# Values estimated by a neural network for materials that may not exist (not simulated directly)

| Formula | Functional | Remark | n-type SBH [eV] |
|---|---|---|---|
| rhombohedral arsenic(0001)/monoclinic scandium tantalate (010) stack | ML-r²SCAN+rVV10 with HSE06 band edges | this method failed a lab check | 2.24 |
| I4/mcm Zr2Si(101) on Pnma Ca2Ge(100) | ML-r²SCAN+rVV10 with HSE06 band edges | this method failed a lab check | 0.25 |
| cubic SmRh(100)/monoclinic hafnium trisulfide (001) stack | ML-r²SCAN+rVV10 with HSE06 band edges | this method failed a lab check; 4f levels left out | 0.01 |
| Fm-3m Al(100) on R-3m Bi2Se3(0001) | ML-r²SCAN+rVV10 with HSE06 band edges | this method failed a lab check | -0.88 |
| hexagonal strontium(101̄0)/tetragonal potassium azide (100) stack | ML-r²SCAN+rVV10 with HSE06 band edges | this method failed a lab check | 0.97 |
| rhombohedral nickel subsulfide (011̄2)/rhombohedral lithium tantalate (112̄0) stack | ML-r²SCAN+rVV10 with HSE06 band edges | this method failed a lab check | 1.48 |
| cubic calcium(111)/cubic NbRuSb(110) stack | ML-r²SCAN+rVV10 with HSE06 band edges | this method failed a lab check | 0.39 |
| P42/mnm IrO2(100) on P42/nmc HgI2(001) | ML-r²SCAN+rVV10 with HSE06 band edges | this method failed a lab check | 0.59 |
| cubic Nb₃Te(100)/rhombohedral indium fluoride (0001) stack | ML-r²SCAN+rVV10 with HSE06 band edges | this method failed a lab check | 0.26 |
| hexagonal titanium diboride (101̄1)/hexagonal copper aluminum oxide (101̄0) stack | ML-r²SCAN+rVV10 with HSE06 band edges | this method failed a lab check | 1.51 |
| orthorhombic ditungsten carbide (101)/rhombohedral aluminum fluoride (011̄2) stack, fit 4 | ML-r²SCAN+rVV10 with HSE06 band edges | this method failed a lab check | 2.71 |
| P6/mmm AlB2(10-12) on P42/nmc ZrO2(001) | ML-r²SCAN+rVV10 with HSE06 band edges | this method failed a lab check | 1.01 |
| cubic chromium(111)/monoclinic arsenic telluride (100) stack | ML-r²SCAN+rVV10 with HSE06 band edges | this method failed a lab check | 0.22 |
| hexagonal AuSn(0001)/orthorhombic barium titanate (100) stack | ML-r²SCAN+rVV10 with HSE06 band edges | this method failed a lab check | 0.23 |
| tetragonal pentatungsten trisilicide (100)/orthorhombic Cs₂Se₃(010) stack | ML-r²SCAN+rVV10 with HSE06 band edges | this method failed a lab check | 0.40 |
| Fm-3m YSe(100) on Pm-3m BaSnO3(100) | ML-r²SCAN+rVV10 with HSE06 band edges | this method failed a lab check | -0.88 |
| tetragonal Nb₅Se₄(100)/monoclinic yttrium orthosilicate (201̄) stack | ML-r²SCAN+rVV10 with HSE06 band edges | this method failed a lab check | 2.45 |
| P6/mmm AlB2(0001) on P-4m2 CdZnTe2(100) [zincblende (110)] | ML-r²SCAN+rVV10 with HSE06 band edges | this method failed a lab check | 0.58 |
| cubic ScPd₃(100)/rhombohedral La₂GeI₂(0001) stack | ML-r²SCAN+rVV10 with HSE06 band edges | this method failed a lab check | -0.02 |
| Cmcm YSi(001) on P43212 Y2Ge2O7(001) | ML-r²SCAN+rVV10 with HSE06 band edges | this method failed a lab check | 0.77 |
| tetragonal copper dialuminide (101)/rhombohedral boron(101̄1) stack | ML-r²SCAN+rVV10 with HSE06 band edges | this method failed a lab check | 1.42 |
| cubic ZrW₂(110)/cubic cesium hexachloroplatinate (111) stack | ML-r²SCAN+rVV10 with HSE06 band edges | this method failed a lab check | 0.63 |
| Fm-3m ErAs(100) on P-4m2 AlGaAs2(100) [zincblende (110)] | ML-r²SCAN+rVV10 with HSE06 band edges | this method failed a lab check; 4f levels left out | 1.08 |
| hexagonal praseodymium(0001)/trigonal BaMg₂Sb₂(0001) stack | ML-r²SCAN+rVV10 with HSE06 band edges | this method failed a lab check; 4f levels left out | 0.18 |